A fitted model's guesses for materials that may not exist:

| crystal | theory | remark | Young's modulus [GPa] |
|---|---|---|---|
| amorphous Ta47Zr33Nb20 oxide | ML-r2SCAN+rVV10 | a learned potential made the glass | 98 |
| a-(Al₂O₃)₀.₆(Ga₂O₃)₀.₃₀₅(HfO₂)₀.₀₉₅ | ML-r2SCAN+rVV10 | a learned potential made the glass | 146 |